Estimated by a model fitted to DFT

## Im-3m Li(100) on Pm-3m Ti3AlN(111)
surrogate r²SCAN+rVV10 results
ideal work of separation: 1.94 J m-2